Estimates for ideal, clean interfaces

ML-estimated r2SCAN+rVV10 predicts that a tetragonal TaO2 (100)/orthorhombic Bi2Al4O9 (010) junction (remark: this method failed a lab check: work of separation) has a W_sep of 0.31 J m⁻².
ML-estimated r2SCAN+rVV10 gives a tetragonal Gd2BiO2 (101)/hexagonal PdTe (0001) junction a W_sep of 1.48 J m⁻².
ML-estimated r2SCAN+rVV10 predicts that a cubic NbIr3 (111)/rhombohedral MgB9N (0001) junction (remark: this method failed a lab check: work of separation) has a W_sep of 5.52 J m⁻².
ML-estimated r2SCAN+rVV10 gives a tetragonal Ba2Nb5O9 (001)/cubic SrF2 (111) junction (remark: this method failed a lab check: work of separation) a W_sep of 0.7 J m⁻².
ML-estimated r2SCAN+rVV10 gives a tetragonal ZnGa2Se4 (100)/tetragonal CaGeN2 (001) junction a W_sep of 1.31 J m⁻².
ML-estimated r2SCAN+rVV10 predicts that I222 Ag2BaSnSe4(001) on Fm-3m NaI(100) has a W_sep of 0.22 J m⁻².
ML-estimated r2SCAN+rVV10 predicts that I-43d Y2C3(100) on P42/nmc ZrO2(001) (remark: this method failed a lab check: work of separation) has a W_sep of 1.83 J m⁻².
ML-estimated r2SCAN+rVV10 predicts that a tetragonal Co2B (101)/hexagonal WSe2 (0001) junction (remark: this method failed a lab check: work of separation) has a W_sep of 0.83 J m⁻².
ML-estimated r2SCAN+rVV10 gives a rhombohedral RbHoS2 (0001)/hexagonal CaAgP (10-10) junction a W_sep of 1.08 J m⁻².
ML-estimated r2SCAN+rVV10 gives Fm-3m Th(110) on Pnma ZrPtGe(001) a W_sep of 3.98 J m⁻².
ML-estimated r2SCAN+rVV10 predicts that P4/nmm CuMnAs(100) on P63/mmc Zr(10-11) has a W_sep of 3.25 J m⁻².
ML-estimated r2SCAN+rVV10 predicts that a cubic Ge (111)/trigonal Nd2O3 (0001) junction has a W_sep of 0.72 J m⁻².
ML-estimated r2SCAN+rVV10 gives a tetragonal In (101)/tetragonal AlInAs2 (001) [zincblende (100)] junction (remark: this method failed a lab check: work of separation) a W_sep of 1.09 J m⁻².
ML-estimated r2SCAN+rVV10 gives a hexagonal Tm (10-11)/hexagonal Ti3Se4 (10-10) junction a W_sep of 2.43 J m⁻².
ML-estimated r2SCAN+rVV10 predicts that a cubic HfB12 (111)/orthorhombic Ni3B (010) junction has a W_sep of 5.76 J m⁻².
ML-estimated r2SCAN+rVV10 predicts that a cubic VN (100)/tetragonal LaCuOS (001) junction (remark: this method failed a lab check: work of separation) has a W_sep of 1.44 J m⁻².
ML-estimated r2SCAN+rVV10 gives V(110) on YTaO4(−111) (M′-fergusonite structure) (remark: this method failed a lab check: a work of adhesion's change between two substrates) a W_sep of 2.17 J m⁻².
ML-estimated r2SCAN+rVV10 gives an orthorhombic PtSi (011)/hexagonal MoC (10-10) junction a W_sep of 2.64 J m⁻².
ML-estimated r2SCAN+rVV10 predicts that Fd-3m ZrW2(110) on Cmcm La3TaO7(100) (remark: this method failed a lab check: work of separation) has a W_sep of 1.97 J m⁻².
ML-estimated r2SCAN+rVV10 gives P6/mmm YB2(10-10) on Cmcm DyCl3(010) (remark: this method failed a lab check: work of separation) a W_sep of 1.31 J m⁻².
ML-estimated r2SCAN+rVV10 gives a cubic VTc (100)/tetragonal FeNi (001) junction a W_sep of 5.09 J m⁻².
ML-estimated r2SCAN+rVV10 gives a cubic NbRh3 (100)/tetragonal MgF2 (101) junction (remark: this method failed a lab check: work of separation) a W_sep of 0.81 J m⁻².
ML-estimated r2SCAN+rVV10 predicts that Cmmm Ta5B6(010) on I4/mcm W2B(101) has a W_sep of 5.9 J m⁻².
ML-estimated r2SCAN+rVV10 gives I41/amd LuVO4(110) on P-3c1 Mg4Nb2O9(0001) a W_sep of 0.85 J m⁻².